Estimated by a model fitted to DFT

Within surrogate HSE06 hybrid DFT, the Mn_Hf-Niᵢ associate in monoclinic hafnium dioxide in P2₁/c, no. 14 (remark: shallow levels aren't counted) is found to have a transition level ε(2-/3-) measured from the VBM of 4.86 eV.
Within ML-predicted HSE06 hybrid DFT, indium at a substitutional site neighboring vanadium in an interstitial position in diamond cubic elemental silicon (remark: shallow levels aren't counted) is found to have a transition level ε(1+/0) measured from the VBM of 0.85 eV.
The Sn_Si-Vac_O associate in α-quartz silicon(IV) oxide was studied in ML-estimated HSE06 hybrid DFT (remark: shallow levels aren't counted), where its transition level ε(0/1-) measured from the VBM equals 6.23 eV.
The Ge_Al-W_Al associate in θ-aluminium oxide was studied in estimated HSE06 hybrid DFT (remark: shallow levels aren't counted), where its transition level ε(1+/0) measured from the VBM equals 4.96 eV.
Pd on C's site next to Te on Si's site in 4H-SiC in P63mc was studied in ML-predicted HSE06 hybrid DFT (remark: shallow levels aren't counted), where its transition level ε(0/1-) measured from the VBM equals 2.97 eV.
N on O's site next to Sc on In's site in bixbyite In2O3 in Ia-3 was studied in estimated HSE06 hybrid DFT (remark: shallow levels aren't counted), where its transition level ε(2+/1+) measured from the VBM equals 1.68 eV.
Sn on Ga's site next to interstitial Be in wurtzite GaN in P63mc was studied in estimated HSE06 hybrid DFT (remark: shallow levels aren't counted), where its transition level ε(3+/1+) measured from the VBM equals 2.64 eV.
The C_O-Fe_Ga associate in monoclinic gallia was studied in estimated HSE06 hybrid DFT (remark: shallow levels aren't counted), where its transition level ε(1-/2-) measured from the VBM equals 4.17 eV.